ML estimates for materials that may not exist

When Ag3RuRh2Si3 (Amm2, no. 38) is calculated with ML-r2SCAN, the smallest principal value of unscreened ħω_p is 3.18 eV. We ran ML-r²SCAN+U on SrFeCr2O8 (C2/m, no. 12) and found that its bulk modulus of elasticity is 47 GPa. We ran ML-r²SCAN shifted to the HSE06 gap on SnBi2O4 (Pnma, no. 62) and found that its c-axis refractive index at 589 nm is 2.72. When Ba2Co4GaSi3 (P4mm, no. 99) is calculated with ML-r2SCAN, the interband part of Im ε(ω) at a photon energy of 0.75 eV is 30.0. We ran ML-r²SCAN+rVV10 on CaBr2 (P-3m1, no. 164) (300 K) and found that its CV/V is 1.25 MJ/(m³ K). When BiKAs2Se6 (R3, no. 146) is calculated with ML-r²SCAN+rVV10, the effective mass of electrons in the (001) plane is 0.80 m_e. When YZr5Zn3Si9Ru12 (P1, no. 1) is calculated with ML-r2SCAN, the optical reflectivity R at 550 nm is 50.5 %. When Ruddlesden–Popper Ba3Sn2O7 is calculated with ML-r2SCAN, the lattice vibrational free energy at 1000 K is -290 meV atom⁻¹. When CsMnRhCl6 (Cc, no. 9) is calculated with ML-r²SCAN+U+rVV10, the gap to the next-higher conduction band in the same spin channel is 0.01 eV. We ran ML-r²SCAN with HSE06's shift on In0.53W0.47O2.205 glass (remark: a learned potential made the glass; this method failed a lab check) and found that its index of refraction at 633 nm is 1.979. When Rh2AgSn3 (P4/mmm, no. 123) is calculated with ML-r2SCAN, the mean sound velocity vm is 1.92 km/s. We ran ML-HSE06 on K3CoZn2Mo4O16 (I-42d, no. 122) and found that its predicted direct band gap is 3.28 eV. We ran ML-r2SCAN on V2CoPt (Pmmn) and found that its unsigned degree of spin polarisation at EF is 0.0 %. We ran ML-r²SCAN+U and HSE06 on ZnMn2SnO6 (R3, no. 146) and found that its highest polar LO phonon frequency is 654 1/cm. When Y5MgRu4 (P4/mnc) is calculated with ML-r2SCAN, the T_lum (film thickness 10 nm) is 34.8 %. We ran ML-r²SCAN+rVV10 shifted to the HSE06 gap on NH4Be2(BO3)Cl2 (R3, no. 146) and found that its ordinary index no at 589 nm (E ⊥ c) is 1.61.